Approximate values: calculated results with some random noise added.

The approximate HSE06 + spin-orbit coupling E_seg (bulk → site) for the In-doped a-Ti0.50Si0.50/Si contact (wide sample 10, dopant on Si site 10 in the film, next to 4 Ti + 3 Si) is about -1.9 eV.
In the case of B on Al's site next to B on Al's site in wurtzite AlN (P63mc), the association energy (B_Al^{0} + B_Al^{0} → (B_Al-B_Al)^{0}, energy released on pairing) from approximate PBE0 is -0.5 eV.
Q: What is the approximate HSE06 association energy (Fermi level at the conduction band minimum, energy released on pairing) for Be on Ga's site next to interstitial H in zinc-blende GaSb (F-43m) (remark: the host may rearrange around H_i(-1))? A: about 0.14 eV.
We report the approximate r²SCAN Gibbs energy of GB segregation for a solid solution of iridium in nickel at a temperature of 900 K as -0.3 eV.
The approximate r2SCAN+rVV10 with HSE06 band edges conduction-band edge of GaAs above that of TeO2 for cubic gallium arsenide (111)B grown on tetragonal tellurium dioxide (100) is -0.6 eV.
Applied to manganese interstitial migration in ZrSiO4 (I4_1/amd, zircon-type, q = +3, unpaired electrons: 4), approximate r²SCAN gives the migration barrier ΔEm in all three dimensions (upper limit) as about 1.47 eV.
Property: E_seg (bulk → site); system: Sb-doped a-Ti0.50Si0.50/Si contact sample 10 (dopant on Si site 2, layer 1, coordination: 2 Ti + 2 Si); approximate HSE06 (VASP, unrelaxed) value: -1.47 eV.
For substitutional Tl on Ge or Si sites at the Si0.75Ge0.25/Si(001) interface (1.69×10¹⁴ per cm²) (remark: the alloy is an ordered stand-in), we find the approximate HSE06 energy on the Si site in the first atomic layer of Si0.75Ge0.25 relative to the main interface site to be 0.0 eV.
For the 3D migration barrier of Ag migration by the interstitial mechanism in TiO2 (I41/amd, anatase, charge +2, unpaired electrons: 1), approximate r²SCAN yields 0.91 eV.
With exchange and correlation described by approximate r²SCAN, the activation energy of the diffusion coefficient for the tungsten–vacancy pair moving on the platinum sublattice in Pt (Fm-3m, fcc) is 3.2 eV.
The E_seg (bulk → site) that approximate r2SCAN (VASP, relaxed) assigns to substitutional C on Si site 2 (4 Ti, 2 Ge and 1 Si neighbors) in the amorphous Ti0.50(Si,Ge)0.50 contact layer on Si0.5Ge0.5 (sample 21) is about -0.6 eV.
For Ca on La's site next to a vacancy of Al in rhombohedral LaAlO3 (R-3c) (remark: the host may rearrange around Ca_La–v_Al(0)), the approximate HSE06 association energy (neutral pair from neutral constituents, energy released on pairing) is 1.12 eV.
System: the calcium hydroxide/HfSeS vdW heterojunction; functional: approximate r2SCAN+rVV10 with HSE06 band edges; conduction-band edge of Ca(OH)2 above that of HfSeS: 3.89 eV.
Going by approximate r2SCAN (Ansatz, on VASP's structure), the E_seg (bulk → site) for substitutional Sb on Si site 2 (2 Ge and 2 Si neighbors) in layer 3 of the a-Ti0.50(Si,Ge)0.50/Si0.5Ge0.5 interface (sample 12) should be -0.87 eV.
Density functional theory with approximate r2SCAN+rVV10 with HSE06 band edges puts the conduction-band edge of WTe2 above that of PtSSe for the tungsten ditelluride/PtSSe vdW heterojunction at 0.5 eV.
Within approximate HSE06, the E(dopant in Al0.5Ga0.5As) − E(dopant in GaAs) for substitutional Se on the As site at the Al0.5Ga0.5As/GaAs(001) interface (1.56×10¹⁴ per cm²) comes to -0.11 eV.
Turning to a pair made of the copper interstitial and sulfur incorporated on the oxygen sublattice in monoclinic HfO2 (remark: S_O–Cu_i(+7) may not be converged; S_O–Cu_i(+6) may not be converged; the host may rearrange around S_O–Cu_i(+7); a level of S_O–Cu_i may be missing), the approximate HSE06 (+6/+7) transition level below the conduction band amounts to about 5.45 eV.
